Surrogate-model predictions

Within estimated r²SCAN+rVV10, TiO2(101) (P4_2/mnm) with a MnAl(001) overlayer (remark: this method failed a lab check: work of separation) is found to have an ideal work of separation (W_sep) of 2 J/m².
Within estimated r²SCAN+rVV10, TiB2(10-11) with a RuB2(001) overlayer is found to have an ideal work of separation (W_sep) of 3.6 J/m².
Within estimated r²SCAN+rVV10, V3Ge(100) with a TiAl(101) overlayer is found to have an ideal work of separation (W_sep) of 4 J/m².
tetragonal GeO2(100) with a Ni(110) overlayer was studied in estimated r²SCAN+rVV10 (remark: this method failed a lab check: work of separation), where its ideal work of separation (W_sep) equals 1.4 J/m².
TaGe2(0001) with a cubic La(111) overlayer was studied in estimated r²SCAN+rVV10, where its ideal work of separation (W_sep) equals 2.8 J/m².
Within estimated r²SCAN+rVV10, F-43m GaP(110) on Fd-3m Gd2Sn2O7(110) is found to have an ideal work of separation (W_sep) of 0.9 J/m².
Pm-3m TmIn3(111) on Im-3m Ta(100) was studied in estimated r²SCAN+rVV10, where its ideal work of separation (W_sep) equals 2.8 J/m².
Within estimated r²SCAN+rVV10, BaTe(100) with a WN(0001) overlayer (remark: this method failed a lab check: work of separation) is found to have an ideal work of separation (W_sep) of 1.5 J/m².
MnGa(001) with a Nb(110) overlayer was studied in estimated r²SCAN+rVV10, where its ideal work of separation (W_sep) equals 4.4 J/m².
K2PtCl4(001) with a BaTe(100) overlayer was studied in estimated r²SCAN+rVV10, where its ideal work of separation (W_sep) equals 0.2 J/m².
P21/m TaSe3(001) on Fm-3m Au(100) was studied in estimated r²SCAN+rVV10, where its ideal work of separation (W_sep) equals 1 J/m².
Within estimated r²SCAN+rVV10, Ni(111) in contact with Zr-terminated Zr2SnC(0001) (211 MAX type) (remark: this method has passed no lab check, and failed one on pairs that react) is found to have a separation work of 4.8 J/m².
Within estimated r²SCAN+rVV10, R-3m PtCoO2(11-20) on I-42m Zr3GeO8(101) (remark: this method failed a lab check: work of separation) is found to have an ideal work of separation (W_sep) of 2.3 J/m².
Within estimated r²SCAN+rVV10, P4/mmm FePt(100) on R-3 ZnSnF6(01-12) (remark: this method failed a lab check: work of separation) is found to have an ideal work of separation (W_sep) of 0.9 J/m².
Fd-3m YRh2(110) on P42/mnm CrO2(101) was studied in estimated r²SCAN+rVV10, where its ideal work of separation (W_sep) equals 3.4 J/m².
Within estimated r²SCAN+rVV10, KAgO(101) with an Au(111) overlayer (remark: this method failed a lab check: work of separation) is found to have an ideal work of separation (W_sep) of 0.7 J/m².